Surrogate-model predictions

- monoclinic ZrO2, W on Zr's site next to interstitial H: ML-predicted HSE06 reaction energy gain for W_Zr(+2) + H_i(+1) → W_Zr–H_i(+3) -0.12 eV
- MgO (Fm-3m), interstitial H beside substitutional Sc on the Mg sublattice: surrogate HSE06 binding energy when E_F lies at the valence band's top -0.45 eV
- monoclinic HfO2, W_Hf-Cu_i pair: estimated HSE06 energy released by the reaction W_Hf(0) + Cu_i(+1) → W_Hf–Cu_i(+1) 0.39 eV
- wurtzite BeO, Si on O's site next to a vacancy of Be: ML-HSE06 complex binding energy, Si_O(+4) + v_Be(0) → Si_O–v_Be(+4) 6.59 eV
- fluorite CaF2, Al at a Ca site paired with the Ca vacancy: ML-HSE06 binding energy (attraction positive) for Al_Ca(+1) + v_Ca(-2) → Al_Ca–v_Ca(-1) 1.09 eV
- 4H-SiC, S_C-S_C complex: estimated HSE06 energy released by the reaction S_C(0) + S_C(0) → S_C–S_C(0) 0.27 eV
- 2H-WSe2, complex of Ta at a W site and Zn substituting for W: ML-HSE06 pair binding energy at total charge -3 -0.86 eV
- zinc-blende ZnSe, Cl on Se's site next to Ta on Zn's site: estimated HSE06 pair binding energy (Cl_Se(+1) + Ta_Zn(0) → Cl_Se–Ta_Zn(+1)) 0.31 eV
- c-BN, extra, interstitial F atom beside C substituting for B: estimated HSE06 E_B (neutral) 5.25 eV
- wurtzite GaN, single Hf atom replacing Ga adjacent to the Ca_Ga substitutional defect: surrogate HSE06 binding energy with the Fermi level at mid-gap 0.57 eV
- diamond (C), Fe_i interstitial paired with a H_i interstitial: ML-estimated HSE06 binding energy evaluated at mid-gap 1.93 eV
- zinc-blende ZnS, Fe-on-Zn substitution in the first coordination shell of a single Si atom replacing Zn: ML-HSE06 binding energy (positive if they attract) (between neutral defects) 0.35 eV
- zinc-blende GaAs (F-43m), Br on As's site next to interstitial vanadium (V, which isn't a vacancy): ML-DFT-HSE06 pair binding energy ((Br_As-vanadium_i)^+ from Br_As^0 + vanadium_i^+, > 0 is attractive) 0.56 eV
- alpha-quartz SiO2 (P3221), one O atom in an interstitial position adjacent to a single Mg atom replacing Si: surrogate HSE06 stabilization energy of the pair in Mg_Si(+1) + O_i(0) → Mg_Si–O_i(+1) 2.7 eV
- anatase TiO2 (I41/amd), first-neighbour pair formed by a single O vacancy and the Se_O substitutional defect: estimated HSE06 neutral binding energy 0.36 eV
- diamond cubic Si (Fd-3m), complex of Lu replacing a Si atom and a H_i interstitial: ML-estimated HSE06 energy released by the reaction Lu_Si(0) + H_i(+1) → Lu_Si–H_i(+1) 0.9 eV
- beta-Ga2O3 (C2/m), In on Ga's site next to Zn on Ga's site: surrogate HSE06 complex binding energy for total charge 0 0.03 eV
- HfZrO4 (Pc), N on O's site next to Si on Zr's site, an ordered alloy: ML-HSE06 binding energy (positive if they attract) (Fermi level at mid-gap) 0.49 eV
- InGaZnO4 (P2/m), N on O's site next to Na on Ga's site, an ordered alloy: ML-predicted HSE06 association energy for N_O(+4) + Na_Ga(0) → N_O–Na_Ga(+4) 3.28 eV
- bulk 2H-MoS2, B_Mo-P_S complex: ML-predicted HSE06 defect-pair binding energy for B_Mo(-1) + P_S(-1) → B_Mo–P_S(-2) 0.12 eV
- Si2N2O (Cmc21), complex of manganese replacing a silicon atom and a C_i interstitial: ML-estimated HSE06 E_B (neutral) 1.9 eV
- α-Al2O3, As on O's site next to La on Al's site: ML-estimated HSE06 binding energy (positive if they attract) (Fermi level at the conduction band's bottom) 0.28 eV
- zinc-blende CdTe, first-neighbour pair formed by the F-on-Te substitution and Zr substituting for Cd: ML-estimated HSE06 binding energy with pair and constituents neutral 1.06 eV
- β-Si3N4, Ta_Si-H_i complex: ML-estimated HSE06 energy gain upon Ta_Si(-1) + H_i(-1) → Ta_Si–H_i(-2) 0.61 eV